Output of a DFT surrogate (not simulated directly)

crystal, symmetry, functional, static k value
BaMo2O7, P4/mmm, ML-r2SCAN+rVV10, 36.6